Machine-learning estimates, not calculations

| compound | theory | remark | work of separation [J/m²] |
|---|---|---|---|
| TaB2(10-11) on VTc(100) | ML-r²SCAN+rVV10 | - | 5 |
| Fd-3m HfMo2(100) on P63/mmc Ti2GaC(0001) | ML-r²SCAN+rVV10 | - | 4.3 |
| Ti3SiC2(10-12) on Mo2N(001) | ML-r²SCAN+rVV10 | - | 3.9 |
| Hf(0001) on NbRu(110) | ML-r²SCAN+rVV10 | - | 4.7 |
| Na3As(0001) on MgAl2C2(0001) | ML-r²SCAN+rVV10 | - | 0.6 |
| P3121 Se(10-10) on R-3c InF3(01-12) | ML-r²SCAN+rVV10 | - | 0.4 |
| SrMg(110) on NdOBr(001) | ML-r²SCAN+rVV10 | this method failed a lab check: work of separation | 0.4 |
| TaBO4(110) on TlBiS2(10-14) | ML-r²SCAN+rVV10 | - | 0.4 |